However they are worded, all statements below give machine-learned estimates of the named method's results, not calculations or measurements. Some random noise has been added.

Entry for the nearest-neighbour configuration of Sb occupying one Al site and the Sb_O substitutional defect in Al2O3 (R-3c): ML-HSE06 pair binding energy (neutral charge states, negative if unbound) = about 5.49 eV.
For the nearest-neighbour configuration of the Cl-on-O substitution and an extra S atom between lattice sites in litharge-type SnO, the ML-HSE06 neutral-pair binding energy (positive when the pair is more stable than its separate neutral parts) is 0.56 eV.
The value we adopt for the ML-HSE06 defect binding energy (pair and separate parts all uncharged, positive means bound) of Ti at an interstitial site in the first coordination shell of one As atom in place of a host Zr atom in monoclinic ZrO2 is about 3.42 eV.
Estimated binding energy (energy released when two neutral defects form a neutral pair) for the nearest-neighbour configuration of Hf occupying one Sn site and Pd substituting for Sn in SnO2 (P42/mnm) (ML-HSE06): about 0.3 eV.
With exchange and correlation described by ML-HSE06, the neutral-state binding energy for the 1NN complex of substitutional Ag on the Sc site with F substituting for O in Sc2O3 (Ia-3) is 4.8 eV.
The pair binding energy (energy of the isolated neutral defects minus that of the neutral pair) for a defect pair in zinc-blende ZnTe with As at a site normally held by Zn next to Ge occupying one Zn site, according to ML-HSE06, is 0.9 eV.
Property: binding energy; system: a pair of adjacent defects in Si2N2O (Cmc21) comprising In occupying one Si site and a single Cl interstitial (remark: all defects neutral); ML-HSE06 value: about 1.04 eV.
If you need the binding energy for a defect pair in monolayer MoS2 with In substituting for Mo next to the Na adatom (remark: all defects neutral), ML-HSE06 gives 1.97 eV.
We report the ML-HSE06 binding energy (neutral pair relative to its separate neutral parts, positive if bound) for the V_N defect directly beside substitutional Ga on the B site in BN (F-43m) as 2.9 eV.
The ML-HSE06 pairwise binding energy for a defect pair in Al2O3 (R-3c) with a single Cl interstitial next to a single Y atom replacing Al (remark: all defects neutral) is 0.95 eV.
ML-HSE06 | diamond with the Nb_i defect sitting right next to an interstitial O atom | binding energy (drop in energy from two distant neutral defects to one neutral pair) | 5.08 eV
The ML-HSE06 number for the pair binding energy of an interstitial B atom adjacent to Sb substituting for O in θ-Al2O3 (remark: all defects neutral) is about 3.69 eV.
ML-HSE06 pair binding energy (energy of the isolated neutral defects minus that of the neutral pair) for one Hf atom in place of a host Zn atom adjacent to the In monovacancy in crystalline InGaZnO4, with Ga and Zn ordered in rows: about 3.92 eV.
Within the ML-HSE06 approximation, the defect-pair binding energy (all species neutral, positive for attraction) for Co substituting for Ga in the first coordination shell of the H_As substitutional defect in zinc-blende GaAs takes the value about 1.1 eV.
